# Estimates from a network trained on simulations

ML-HSE06 run on AgSn3Te4 (Pm-3m) finished: predicted band gap = 0.00 eV